Estimates for ideal, clean interfaces

Pnma BaCu2S2(001) on P-4m2 InGaSb2(100) [zincblende (110)] / ML-r2SCAN+rVV10 / interfacial work of separation 0.79 J m⁻²
Fm-3m Rh(110) on Fm-3m Pt(100) / ML-r2SCAN+rVV10 / interfacial work of separation 4.26 J m⁻²